Estimated by a model fitted to DFT

ML-predicted HSE06 run on GaN, Mo–Ta complex (Mo_Ga–Ta_Ga) finished: E_bind for (Mo_Ga-Ta_Ga)²⁺ from Mo_Ga⁰ + Ta_Ga²⁺ (positive means attraction) = 0.37 eV
estimated HSE06 run on zinc-blende CdTe [F-43m], Re on Cd's site next to Sn on Cd's site finished: E_bind for (Re_Cd-Sn_Cd)⁰ from Re_Cd⁰ + Sn_Cd⁰ (positive means attraction) = 0.19 eV
estimated HSE06 run on monoclinic ZrO₂ [P2₁/c, No. 14], Ga–Li complex (Ga_O–Liᵢ) finished: E_bind for (Ga_O-Liᵢ)⁰ from Ga_O¹⁻ + Liᵢ¹⁺ (positive means attraction) = 0.62 eV
ML-HSE06 run on baddeleyite-type HfO₂, B–N complex (B_Hf–Nᵢ) finished: E_bind for (B_Hf-Nᵢ)⁴⁺ from B_Hf¹⁺ + Nᵢ³⁺ (positive means attraction) = 3.05 eV
estimated HSE06 run on HfSiO₄ [I4₁/amd, No. 141], In–Lu complex (In_Hf–Lu_Hf) finished: E_bind for neutral pair from neutral constituents (positive means attraction) = 0.37 eV
ML-predicted HSE06 run on cubic diamond (C), S–Cr complex (S_C–Crᵢ) finished: E_bind for (S_C-Crᵢ)¹⁺ from S_C⁰ + Crᵢ¹⁺ (positive means attraction) = 2.5 eV
ML-HSE06 run on sinoite (Si₂N₂O), Li–vacancy complex (Li_Si–Vac_N) finished: E_bind for (Li_Si-Vac_N)³⁻ from Li_Si³⁻ + Vac_N⁰ (positive means attraction) = 1.48 eV
surrogate HSE06 run on GaAs, Cd–C complex (Cd_Ga–Cᵢ) finished: E_bind for neutral pair from neutral constituents (positive means attraction) = 0.9 eV
estimated HSE06 run on β-Ga₂O₃, Se–H complex (Se_O–Hᵢ) finished: E_bind for (Se_O-Hᵢ)¹⁺ from Se_O⁰ + Hᵢ¹⁺ (positive means attraction) = 0.04 eV
estimated HSE06 run on Ge, Ga–Sb complex (Ga_Ge–Sb_Ge) finished: E_bind for (Ga_Ge-Sb_Ge)⁰ from Ga_Ge¹⁻ + Sb_Ge¹⁺ (positive means attraction) = 0.44 eV
ML-HSE06 run on AlN, Ba–Si complex (Ba_Al–Si_Al) finished: E_bind for Fermi level in the middle of the gap (positive means attraction) = 0.82 eV
ML-predicted HSE06 run on 4H-SiC, Cl–F complex (Cl_Si–F_C) finished: E_bind for (Cl_Si-F_C)²⁻ from Cl_Si¹⁻ + F_C¹⁻ (positive means attraction) = 3.65 eV
estimated HSE06 run on rutile SnO₂ [P4₂/mnm, No. 136], As–vacancy complex (As_O–Vac_Sn) finished: E_bind for neutral pair from neutral constituents (positive means attraction) = 5.9 eV
ML-predicted HSE06 run on alpha-quartz SiO₂ [P3₂21, No. 154], As–B complex (As_O–B_Si) finished: E_bind for (As_O-B_Si)¹⁺ from As_O¹⁺ + B_Si⁰ (positive means attraction) = 4.01 eV
ML-HSE06 run on bixbyite In₂O₃, Al–C complex (Al_In–C_In) finished: E_bind for Fermi level at the host's own trapped hole's level (positive means attraction) = 0.47 eV
ML-HSE06 run on corundum (Al₂O₃), As–Li complex (As_O–Liᵢ) finished: E_bind for neutral pair from neutral constituents (positive means attraction) = 5.23 eV
ML-HSE06 run on hexagonal La₂O₃, F–Zr complex (F_O–Zr_La) finished: E_bind for (F_O-Zr_La)²⁺ from F_O¹⁺ + Zr_La¹⁺ (positive means attraction) = 0.17 eV
ML-HSE06 run on GaP, Si–C complex (Si_Ga–Cᵢ) finished: E_bind for Fermi level at the valence band maximum (positive means attraction) = -0.15 eV
ML-estimated HSE06 run on wurtzite ZnO [P63mc], interstitial Na next to interstitial Na finished: E_bind for Fermi level at the conduction band minimum (positive means attraction) = -0.33 eV
surrogate HSE06 run on tetragonal SnO, P–W complex (P_O–W_Sn) finished: E_bind for (P_O-W_Sn)¹⁺ from P_O¹⁻ + W_Sn²⁺ (positive means attraction) = 0.9 eV
surrogate HSE06 run on rutile GeO2 [P42/mnm], Cl on O's site next to Sb on Ge's site finished: E_bind for Fermi level at the valence band maximum (positive means attraction) = -0.68 eV
ML-estimated HSE06 run on Si, Pd–C complex (Pd_Si–Cᵢ) finished: E_bind for (Pd_Si-Cᵢ)¹⁻ from Pd_Si¹⁻ + Cᵢ⁰ (positive means attraction) = 1.71 eV
surrogate HSE06 run on zircon (ZrSiO₄), Li–P complex (Li_Zr–P_Si) finished: E_bind for (Li_Zr-P_Si)⁴⁻ from Li_Zr³⁻ + P_Si¹⁻ (positive means attraction) = -0.26 eV
ML-HSE06 run on cubic CeO₂, As–O complex (As_Ce–O_Ce) finished: E_bind for (As_Ce-O_Ce)³⁺ from As_Ce¹⁺ + O_Ce²⁺ (positive means attraction) = 0.7 eV
estimated HSE06 run on ZrHfO₄ [Pc, No. 7], C–Sr complex (C_Hf–Sr_Zr), ordered alloy finished: E_bind for Fermi level in the middle of the gap (positive means attraction) = 1.12 eV
surrogate HSE06 run on 2H-WS₂, Mn–vacancy complex (Mn_W–Vac_S) finished: E_bind for neutral pair from neutral constituents (positive means attraction) = 0.4 eV
ML-HSE06 run on CaF2 [Fm-3m], Si on F's site next to Y on Ca's site finished: E_bind for neutral pair from neutral constituents (positive means attraction) = 5.03 eV
estimated HSE06 run on InP, Be–W complex (Be_In–W_In) finished: E_bind for Fermi level at the conduction band minimum (positive means attraction) = 0.22 eV
surrogate HSE06 run on MgO, Li–Nb complex (Li_Mg–Nb_Mg) finished: E_bind for (Li_Mg-Nb_Mg)¹⁺ from Li_Mg¹⁻ + Nb_Mg²⁺ (positive means attraction) = 0.96 eV
estimated HSE06 run on InGaZnO4 (IGZO) [P2/m], O self-interstitial paired with a B dopant on a Zn site, ordered mixed crystal finished: E_bind for (B_Zn-Oᵢ)¹⁺ from B_Zn¹⁺ + Oᵢ⁰ (positive means attraction) = 0.57 eV
ML-HSE06 run on cubic BN, F–Ga complex (F_N–Ga_B) finished: E_bind for (F_N-Ga_B)¹⁻ from F_N¹⁻ + Ga_B⁰ (positive means attraction) = 2.32 eV
ML-HSE06 run on ZnSe, P–Mn complex (P_Se–Mnᵢ) finished: E_bind for neutral pair from neutral constituents (positive means attraction) = 2.6 eV